Neural-network predictions for materials that may not exist (not first-principles results):

Crystal, Symmetry, Theory, Static ε_r
Ca2SiO4, Pnma, ML-PBE0, 7.5